Surrogate-model predictions for materials that may not exist (not calculations)

CdGa₅O₈ in F-43m, cubic by ML-r²SCAN -> G 55 GPa
V₁₂ReOs₃(001) surface in P2/m, monoclinic by ML-r²SCAN -> surface energy per unit area 3.34 J/m²
MgZn₇Sc₄Ti₈Ta₄O₄₀ in P2, monoclinic by ML-r²SCAN -> estimated band gap 3.23 eV
non-crystalline As–Se–S (23 at.% As, 38 at.% Se and 39 at.% S) by ML-r²SCAN+rVV10 (remark: a learned potential made the glass) -> density ρ 3.49 g/cm³
YTi7WN9 in C2, (11-1) surface by ML-RPBE -> RPBE adsorption energy of H -0.59 eV
InAlAs (In content 25%)/Al₀.₂₅Ga₀.₇₅As₀.₅₆₂₅P₀.₄₃₇₅ heterojunction on a (001) GaAs substrate by ML-HSE06+SOC (remark: this method failed a lab check) -> conduction band discontinuity ΔEc (positive if higher in the second layer) 0.09 eV
monolayer ZrSe2 on Cu(111) by ML-r²SCAN+rVV10 with HSE06 band edges (remark: this method failed a lab check) -> electron injection barrier 0.22 eV
amorphous Co69Hf15Fe10Zr6 by ML-r²SCAN (remark: a learned potential made the glass) -> formation energy E_f -0.05 eV atom⁻¹
Fe in Im-3m, dilute Al solute by ML-r²SCAN -> solution energy relative to the elemental solute -0.73 eV
a-Ti₀.₉Ba₀.₁O₁.₆₃N₀.₁₈/GaN interface by ML-r²SCAN with hybrid band edges (remark: a learned potential made the glass; this method failed a lab check) -> conduction band offset (barrier for electrons) 0.66 eV
MgIn2S4 in I-4, neutral S vacancy, S-rich by ML-r²SCAN+rVV10 -> ΔEf 2.52 eV
VFe4Ag in F-43m by ML-r²SCAN -> formation energy from the elements 0.14 eV atom⁻¹
BaGa₂O₄(100) surface in P2₁/c, monoclinic, from the bulk band edges by ML-r²SCAN -> valence band maximum below the vacuum level 6.00 eV
a-Hf₀.₈Y₀.₂O₁.₉/GaN interface by ML-r²SCAN with hybrid band edges (remark: a learned potential made the glass; this method failed a lab check) -> conduction band offset (barrier for electrons) 1.81 eV
amorphous SiO₂/HfO₂ gate stack with 3.6×10¹⁴ cations/cm² in its 50% Ga–50% Tl oxide dipole layer by ML-r²SCAN (remark: a learned potential made the glass; this method failed a lab check; the HfO2 is largely crystalline) -> threshold voltage shift -0.747 V
Ba₃Ag₂Cu₄ in C2/m, monoclinic by ML-r²SCAN -> plasma energy ħω_p 3.80 eV
CoLa₄ in Cm, monoclinic by ML-r²SCAN -> plasma energy ħω_p 1.70 eV
CsTi2SbO6 in P-3, (0001) surface by ML-r²SCAN -> surface energy per unit area 0.12 J/m²
TiAl5Cu4Si3Pd4 in P4/mmm by ML-r²SCAN -> G 54 GPa
Fm-3m Ag(100) on R-3c NdAlO3(10-14) by ML-r²SCAN+rVV10 with HSE06 band edges (remark: this method failed a lab check; 4f levels left out) -> electron injection barrier 1.68 eV
TiIr contact to ZnS (001) by ML-r²SCAN with HSE06 band edges (remark: this method failed a lab check) -> electron injection barrier 1.03 eV
PbTe₂I₆(2-1-12) surface in P-31m, trigonal by ML-r²SCAN -> surface energy per unit area 0.08 J/m²
Re₂C in P6₃, hexagonal by ML-r²SCAN -> compression modulus 367 GPa
Fe₁₀Lu₁₀O₁₉ in C2, monoclinic by ML-r²SCAN -> optical dielectric constant calculated with r2SCAN 6.95
β-Al₀.₇₅In₀.₅Ga₀.₇₅O₃/β-(Al₀.₂₅Ga₀.₇₅)₂O₃ heterojunction on a (010) β-In₀.₂₅Ga₁.₇₅O₃ substrate by an ML model of a dielectric-dependent hybrid+SOC (remark: this method failed a lab check) -> valence band discontinuity ΔEv (positive if higher in the first layer) -0.07 eV
In₁₀Mo₃S₂₄ in C2, monoclinic by ML-DD-r²SCANH with spin-orbit coupling -> estimated band gap 1.65 eV
ordered Ga₀.₅Al₀.₅Sb in R3m, rhombohedral, point defect V_Ga, Δμ at the growth limit of lowest defect ΔHf by ML-r²SCAN with HSE06 band edges (remark: further charges may be stable) -> ΔHf (EF = E_VBM + Eg/2) 2.00 eV
Hf2GeO6 in P2/m by ML-r²SCAN+U -> effective mass of electrons 0.79 mₑ
Hg₃Ta₁₃N₁₂(0001) surface in P-6m2, hexagonal by ML-RPBE -> RPBE adsorption energy of N 1.84 eV
Mo in P6₃/mmc, hexagonal, single silicon impurity atom by ML-r²SCAN -> solution energy relative to the elemental solute -0.63 eV
Ca₄Pd₄Si₃(100) surface in C2/c, monoclinic by ML-RPBE -> RPBE-calculated adsorption energy E_ads for CO -0.98 eV
Yb₃Si₅ contact to AlGaSb₂ (001) by ML-r²SCAN -> γ_int 0.43 J/m²